Calculated results with some random noise added

Q: What does approximate HSE give for Sc on the Hf site next to Mg on the Hf site in HfZrO$_4$ [No. 7] (ordered alloy structure)?
A: The binding energy (positive if they attract) (Fermi level at the conduction band's bottom) is -0.44 eV.

Q: What does approximate HSE give for O on the N site next to O on the N site in wurtzite GaN [No. 186]?
A: The binding energy (positive if they attract) (Fermi level at the conduction band's bottom) is 0.09 eV.

Q: What does approximate HSE give for an interstitial H atom next to Hf on the Zr site in monoclinic ZrO$_2$ [No. 14]?
A: The binding energy (positive if they attract) (Hf_Zr(0) + H_i(-1) → Hf_Zr–H_i(-1)) is 0.1 eV.

Task: estimate the approximate HSE result for Al on Ga's site next to Fe on Ga's site in beta-Ga2O3 [C2/m].
Answer: binding energy (positive if they attract) (Fermi level at the host's own trapped hole's level) 0.18 eV

Q: What does approximate HSE give for an interstitial Cu atom next to Zr on the Si site in α-quartz SiO$_2$ [No. 154] (remark: the host may rearrange around Zr_Si–Cu_i(-1); the host may rearrange around Cu_i(-1))?
A: The binding energy (positive if they attract) (Zr_Si(0) + Cu_i(-1) → Zr_Si–Cu_i(-1)) is 0.94 eV.

Task: estimate the approximate HSE result for Ti on the Si site next to P on the C site in 4H-SiC [No. 186].
Answer: binding energy (positive if they attract) (P_C(+1) + Ti_Si(-1) → P_C–Ti_Si(0)) 1.22 eV

Q: What does approximate HSE give for Y on the Al site next to C on the O site in alpha-Al$_2$O$_3$ [No. 167]?
A: The binding energy (positive if they attract) (Fermi level at mid-gap) is 0.21 eV.

Q: What does approximate HSE give for Hf on In's site next to Mg on Zn's site in InGaZnO4 [P2/m] (an ordered alloy)?
A: The binding energy (positive if they attract) (Hf_In(+1) + Mg_Zn(0) → Hf_In–Mg_Zn(+1)) is 0.31 eV.

Q: What does approximate HSE give for Zr on the Hf site next to Nb on the Hf site in monoclinic HfO$_2$?
A: The binding energy (positive if they attract) (Nb_Hf(-1) + Zr_Hf(0) → Nb_Hf–Zr_Hf(-1)) is -0.31 eV.

Q: What does approximate HSE give for Au on Si's site next to interstitial O in diamond cubic Si [Fd-3m]?
A: The binding energy (positive if they attract) (Au_Si(-1) + O_i(0) → Au_Si–O_i(-1)) is 0.82 eV.